Task: estimate the ML-r²SCAN and r²SCAN+rVV10 result for La₂SeS₂ [P2₁/c].
Answer: electronic dipole polarizability 20.5 Å³ per formula unit

Q: What does ML-r²SCAN0, of the electrons alone, at long wavelengths give for Ni₂HfS₄ [P4₂/ncm]?
A: The optical index n is 3.00.

Q: What does ML-r²SCAN+rVV10 give for hexagonal BN(0001)/cubic Si(100)?
A: The minimum distance across the interface d_min is 3.26 angstrom.

Q: What does ML-DFT (r2SCAN) give for ScCaNi4Sn2 [Amm2]?
A: The Debye characteristic temperature is 329 K.